Within ML-BEEF-vdW, on RPBE's structures, the (001) surface of Fe3NiIr2 in Cmmm is found to have an adsorption energy ΔE_O calculated with the BEEF-vdW functional of -0.39 eV.

Within ML-RPBE, a monoclinic Cs2SeO(1 0 -2) slab in #14 is found to have a DFT-RPBE adsorption energy E_ads of H of 0.25 eV.

Within ML-RPBE, a rhombohedral La2Co15B2(10-11) slab in #166 is found to have a DFT-RPBE adsorption energy E_ads of H of -0.54 eV.

a cubic ordered CdSb0.125As0.875(1 1 0) slab in #216 was studied in ML-RPBE, where its DFT-RPBE adsorption energy E_ads of O equals 1.14 eV.

Within ML-r²SCAN, a triclinic CrMo4O15(0 1 -1) slab in #1 is found to have a CO adsorption energy (r2SCAN) of -0.44 eV.

Within an ML model of the study of adsorption in HSE06 (starting from r2SCAN's structures), a trigonal Zr2Y3(01-11) slab in #164 is found to have an energy of hydrogen adsorption with the Heyd–Scuseria–Ernzerhof (HSE06) functional of -1.20 eV.

Within ML-RPBE, a cubic Mn3Pd2Zn(1 1 0) slab in #227 is found to have a CO adsorption energy (RPBE) of -0.94 eV.

Within ML-RPBE, the (112) surface of Ca3EuMn2O8 in P4mm is found to have an OOH adsorption energy (RPBE) of 2.96 eV.

Within ML-RPBE, a hexagonal AcIr3Ti2(11-21) slab in #191 is found to have a DFT-RPBE adsorption energy E_ads of C of 1.68 eV.

The (001) surface of Ti4HfAs5 in I4/m was studied in ML-RPBE, where its DFT-RPBE adsorption energy E_ads of H equals 0.44 eV.

an orthorhombic HfRhSi(2 1 0) slab in #62 was studied in ML-r²SCAN, where its E_ad of O using r²SCAN equals -1.91 eV.

Within an ML model of the study of adsorption in HSE06 (starting from r2SCAN's structures), the (212) surface of Hf3FeGePd in P4/mmm is found to have an energy of nitrogen adsorption with the Heyd–Scuseria–Ernzerhof (HSE06) functional of -2.45 eV.